Estimated by a model fitted to DFT

A Zr_B substitution paired with interstitial chlorine in cubic BN was studied in ML-estimated HSE06 (remark: shallow levels aren't counted), where its 0/-1 level relative to the VBM equals 5.21 eV.
One N atom in an interstitial position as a nearest neighbour of the Y_Hf substitutional defect in monoclinic HfO2 in P21/c was studied in ML-HSE06 (remark: shallow levels aren't counted), where its energy of the +2/+1 transition above the valence band top equals 1.24 eV.
The nearest-neighbour pair of an interstitial Li atom and K substituting for Si in α-quartz SiO2 was studied in estimated HSE06 (remark: shallow levels aren't counted), where its thermodynamic -1/-2 level above the valence band equals 3.6 eV.
Within ML-estimated HSE06, the first-neighbour pair formed by the Ta_Y substitutional defect and Te substituting for O in C-type Y2O3 (remark: shallow levels aren't counted) is found to have a position of the +2/+1 level above the VBM of 4.25 eV.
Within ML-HSE06, antimony on the silicon site paired with a copper atom at an interstitial site in diamond cubic Si in Fd-3m (remark: shallow levels aren't counted) is found to have an energy of the +2/+1 transition above the valence band top of 0.63 eV.
Within ML-estimated HSE06, the Ti_Hf-Zn_Zr pair in Hf0.5Zr0.5O2 in hafnia's polar orthorhombic form, with Hf and Zr in alternate (001) planes (remark: shallow levels aren't counted) is found to have a E(-1/-2) − E_VBM of 1.24 eV.
Within ML-HSE06, Na on Al's site next to W on Al's site in wurtzite AlN in P63mc (remark: shallow levels aren't counted) is found to have a (-1/-2) level measured from the valence band maximum of 4.9 eV.
Br on the As sublattice adjacent to an extra Be atom between lattice sites in cubic GaAs was studied in estimated HSE06 (remark: shallow levels aren't counted), where its (+4/+2) level measured from the valence band maximum equals 0.07 eV.